Estimates, from a fitted model

Columns: ML-estimated total thermal conductivity [W/(m K)]; ML-estimated bulk modulus B [GPa]; ML-estimated formation enthalpy per atom [eV/at.]
YbZn2Bi2 1.92 46.0 -0.41
Ba0.1455Mg0.005Mn0.8245Fe0.02CO3 3.08 98 -1.94
Sc0.59Al0.41N 9.2 202 -1.90
Ti4.2538Ce0.8102Si2.464Au0.472 4.35 121 -0.71
LuSr2SbO6 3.04 151 -3.04
RbH3Zn4O4Cl4 1.44 25.3 -1.56
Fe2ZrO5 6.2 181 -2.44
GaLi2I3O7 1.26 44.7 -1.17
CoTeS3 2.87 54 -0.29
O4P0.15V0.85Yb 3.61 143 -3.15
Zn0.84Be0.04Mg0.12O0.04Se0.96 3.16 66 -0.95
AgCrGe 6.2 88 0.01
BiMnTi10LiSb6 3.03 100 -0.60
TeH6B2I2 1.49 10.7 -0.21
Zr0.66Y0.34O1.926 3.05 161 -3.84
ScYbO3 (Pnma, orthorhombic) 4.02 178 -3.83